Estimates for ideal, clean interfaces

crystal, method, remark, work of separation W_sep [J/m^2]
cubic VN(100)/tetragonal Ta₂Si(101), ML-predicted r2SCAN+rVV10, -, 2.53
Tl(0001) in contact with YF₃(111), ML-predicted r2SCAN+rVV10, this method failed a lab check: a work of adhesion's change between two substrates, 0.37
cubic ScPd₃(100)/face-centered cubic Pd(111), ML-predicted r2SCAN+rVV10, -, 4.25
hexagonal NbAu₂(101̄0)/orthorhombic PtGe(001), ML-predicted r2SCAN+rVV10, -, 3.63
β-Co(111)/cubic YSb(100), ML-predicted r2SCAN+rVV10, -, 2.35
cubic CoGa(111)/hexagonal AuSn(101̄0), ML-predicted r2SCAN+rVV10, -, 2.65
Ca(111) in contact with Ta₂O₅(110), ML-predicted r2SCAN+rVV10, this method failed a lab check: a work of adhesion's change between two substrates, 2.11
Pmn21 WTe2(001) on R-3m RbHoS2(0001), ML-predicted r2SCAN+rVV10, this method failed a lab check: work of separation, 0.22
P4/mmm Ba2Nb5O9(001) on P-43m Cu3NbSe4(100), ML-predicted r2SCAN+rVV10, this method failed a lab check: work of separation, 1.47
CsCl-type ErMg(111)/hexagonal C(0001), ML-predicted r2SCAN+rVV10, -, 1.22
Fm-3m Al(111) on Fm-3m InTe(111), ML-predicted r2SCAN+rVV10, -, 0.93
orthorhombic Cu₂CdGeS₄(010)/orthorhombic CsCuO(010), ML-predicted r2SCAN+rVV10, -, 0.4
orthorhombic Mo₂C(101)/orthorhombic FeSe₂(001), ML-predicted r2SCAN+rVV10, this method failed a lab check: work of separation, 2.82
hexagonal Zr(0001)/hexagonal WN(101̄0), ML-predicted r2SCAN+rVV10, -, 4.23
fluorite-type DyH₂(111)/cubic LaMg₂(100), ML-predicted r2SCAN+rVV10, -, 1.26
tetragonal ZrAl₃(101)/trigonal Ni₂In₃(0001), ML-predicted r2SCAN+rVV10, -, 2.28